The (100) surface of AgGe15Te8Se8 (P1) was studied in ML-DFT-r2SCAN, where its surface energy γ equals 0.22 J/m2.
Within ML-DFT-HSE06, langbeinite-type K2Zn2(SO4)3 is found to have a static dielectric constant of 7.8.
Within ML-r2SCAN+D3, amorphous Sb37Si13Se34Te16 (remark: a learned potential made the glass) is found to have an E_form of -0.13 eV atom⁻¹.
Within an ML model of a learned potential, a-Y0.53Si0.39Al0.08O1.45N0.16 is found to have a density of 4.10 g/cm3.
The (010) surface plane of Ti2Bi4Se5O5 (P1, triclinic) was studied in ML-RPBE, where its DFT-RPBE adsorption energy E_ads of H equals 0.29 eV.
Within ML-r2SCAN+rVV10 with HSE06 band edges, Fm-3m Cu(100) on C2/m Lu2Ge2O7(110) (remark: this method failed a lab check) is found to have an n-SBH of 1.48 eV.
Pd8SnP2 (C2/m, monoclinic) was studied in ML-DFT-r2SCAN, where its Drude plasma frequency equals 4.17 eV.
Within ML-DFT-HSE06, a tin atom occupying an arsenic lattice site in Ge2SiAs3 (C2/m, monoclinic) (remark: further charges may be stable) is found to have a transition level ε(+1/0) measured from the VBM of 0.01 eV.